Machine-learning estimates, not calculations

Fm-3m ErAs(100) on P63/mmc Cd(10-10) | estimated r²SCAN+rVV10 | work of separation per unit area 1.04 J/m²
orthorhombic ScGe(111)/monazite NdPO4(010) junction | estimated r²SCAN+rVV10 (remark: this method failed a lab check: work of separation) | work of separation per unit area 0.89 J/m²
L10 MnPt(001)/NaCl-type ThGe(100) junction | estimated r²SCAN+rVV10 | work of separation per unit area 2.99 J/m²
bcc Nb(110)/hexagonal Ru(10-11) junction | estimated r²SCAN+rVV10 | work of separation per unit area 5.73 J/m²
hexagonal Ru(10-11)/monoclinic Cu2SiS3(010) junction | estimated r²SCAN+rVV10 (remark: this method failed a lab check: work of separation) | work of separation per unit area 2.65 J/m²
C15 MgCu2(100)/cubic SrSe(100) junction | estimated r²SCAN+rVV10 (remark: this method failed a lab check: work of separation) | work of separation per unit area 0.8 J/m²
cubic GaN(110)/tetragonal InGaSb2(112) [zincblende (110)] junction | estimated r²SCAN+rVV10 | work of separation per unit area 1.11 J/m²
ReO3(110) (rhenium trioxide structure)–CuAu(101) interface | estimated r²SCAN+rVV10 (remark: this method has passed no lab check, and failed one on pairs that react) | interface separation energy 0.56 J/m²
B2 TbMg(100)/cubic Cu3VS4(100) junction | estimated r²SCAN+rVV10 (remark: this method failed a lab check: work of separation) | work of separation per unit area 2.64 J/m²
cubic RhSi(110)/rock-salt KH(100) junction | estimated r²SCAN+rVV10 (remark: this method failed a lab check: work of separation) | work of separation per unit area 0.8 J/m²
rhombohedral KYS2(10-14)/half-Heusler LiZnP(110) junction | estimated r²SCAN+rVV10 | work of separation per unit area 0.8 J/m²
hexagonal Co(10-11)/cubic YPt3(110) junction | estimated r²SCAN+rVV10 | work of separation per unit area 3.86 J/m²
rhombohedral ZnTiO3(10-14)/orthorhombic Sr3GeO(100) junction | estimated r²SCAN+rVV10 | work of separation per unit area 1.39 J/m²
I41/a ZrGeO4(001) on P-3m1 MgI2(0001) | estimated r²SCAN+rVV10 | work of separation per unit area 0.32 J/m²
TaN-ended TaN(10−11) (tungsten carbide structure)–V(110) interface | estimated r²SCAN+rVV10 (remark: this method has passed no lab check, and failed one on pairs that react) | interface separation energy 4.95 J/m²
Si2N2O(110) (sinoite structure)–Fe(110) interface | estimated r²SCAN+rVV10 (remark: this method failed its lab check) | interface separation energy 2.47 J/m²
δ-NbN(100)/orthorhombic SrSn(010) junction | estimated r²SCAN+rVV10 | work of separation per unit area 0.89 J/m²
hexagonal CuS(0001)/monoclinic Ni3Sn4(100) junction | estimated r²SCAN+rVV10 | work of separation per unit area 1.95 J/m²
LiGaO2(010) (β-NaFeO2 structure)–Ru(0001) interface | estimated r²SCAN+rVV10 (remark: this method failed a lab check: a work of adhesion's change between two substrates) | interface separation energy 1.8 J/m²
P6/mmm NbAu2(11-20) on P-3m1 Ta2C(10-10) | estimated r²SCAN+rVV10 | work of separation per unit area 4.85 J/m²
hexagonal Mg(10-10)/rhombohedral GaF3(01-12) junction | estimated r²SCAN+rVV10 (remark: this method failed a lab check: work of separation) | work of separation per unit area 2.12 J/m²
orthorhombic Cr3C2(100)/antiperovskite Ti3AlN(110) junction | estimated r²SCAN+rVV10 | work of separation per unit area 4.98 J/m²
P-3m1 CaCd2Sb2(0001) on F-43m TiPtGe(110) | estimated r²SCAN+rVV10 | work of separation per unit area 1.7 J/m²
Fm-3m Ac(110) on Fm-3m NbN(100) | estimated r²SCAN+rVV10 | work of separation per unit area 1.5 J/m²